In$_5$Rh$_2$Y$_4$ (P2/m, No. 10); ML-r²SCAN; unscreened plasma energy of free electrons: 3.96 eV
In$_2$LaPt$_2$ (I4/mmm, No. 139); ML-r²SCAN; unscreened plasma energy of free electrons: 5.54 eV
Mg3Co3Sb (R-3m); ML-r²SCAN; unscreened plasma energy of free electrons: 2.55 eV
BaCa2Al (P4mm); ML-r²SCAN; unscreened plasma energy of free electrons: 2.60 eV
Si$_3$V$_4$ (Cmmm, No. 65); ML-r²SCAN; unscreened plasma energy of free electrons: 2.87 eV
Ag$_2$BiCd (P4/mmm, No. 123); ML-r²SCAN; unscreened plasma energy of free electrons: 6.75 eV
CaCe$_3$Rh$_8$ (R3m, No. 160); ML-r²SCAN; unscreened plasma energy of free electrons: 2.91 eV
AlMgPd$_2$Zn (P3m1, No. 156); ML-r²SCAN; unscreened plasma energy of free electrons: 6.92 eV
Ru$_2$Si$_9$Zn (P4mm, No. 99); ML-r²SCAN; unscreened plasma energy of free electrons: 2.21 eV
Ac$_8$BaIr$_4$ (C2/m, No. 12); ML-r²SCAN; unscreened plasma energy of free electrons: 2.03 eV
FeGa$_2$In$_8$ (P4/mmm, No. 123); ML-r²SCAN; unscreened plasma energy of free electrons: 5.00 eV
In$_3$IrSn$_2$Sr$_3$ (P-62m, No. 189); ML-r²SCAN; unscreened plasma energy of free electrons: 3.17 eV
In$_2$Sr$_3$Zn$_2$ (C2/m, No. 12); ML-r²SCAN; unscreened plasma energy of free electrons: 3.42 eV
AlTaTe$_3$ (P2$_1$/m, No. 11); ML-r2SCAN+rVV10; unscreened plasma energy of free electrons: 1.72 eV
Pt$_3$Sn$_4$ (R-3m, No. 166); ML-r²SCAN; unscreened plasma energy of free electrons: 6.16 eV
Ba3Al (Cmcm); ML-r2SCAN+rVV10; unscreened plasma energy of free electrons: 1.51 eV
AuIn$_4$Mg$_5$ (P4/mmm, No. 123); ML-r²SCAN; unscreened plasma energy of free electrons: 8.53 eV
SiSnTe$_3$ (Cm, No. 8); ML-r²SCAN; unscreened plasma energy of free electrons: 1.74 eV
C$_2$Fe$_4$PS (P-6m2, No. 187); ML-r²SCAN; unscreened plasma energy of free electrons: 2.17 eV
Bi$_4$K$_4$Ru$_3$S$_8$Y$_{16}$ (Cmcm, No. 63); ML-r2SCAN+rVV10; unscreened plasma energy of free electrons: 1.76 eV
SrPtIn (Pnma); ML-r²SCAN; unscreened plasma energy of free electrons: 3.92 eV
Ho$_4$P$_8$PtRu$_7$ (I4/mmm, No. 139); ML-r²SCAN; unscreened plasma energy of free electrons: 3.52 eV
MoFeSi (Pnma); ML-r²SCAN; unscreened plasma energy of free electrons: 2.34 eV
Ba8CaLa7Al6Pd42 (P63mc); ML-r²SCAN; unscreened plasma energy of free electrons: 2.05 eV